According to ML-r²SCAN, a neutral As vacancy in Sr30As4P2Se14S7 (C2/m) (As-rich) has an energy of formation of 3.8 eV. At the ML-r²SCAN level, a neutral Sr vacancy in SrTiTeO5 (P-1) (Sr-rich) shows an energy of formation of 9.7 eV. According to ML-r²SCAN, a neutral Cu vacancy defect in ZnCuGeO4 (No. 173) (at the Cu-rich extreme) has an energy of formation of 3.5 eV. At the ML-r²SCAN level, a neutral N vacancy in Be7Al2C2N4 (P32) (N-rich) shows an energy of formation of 5.6 eV.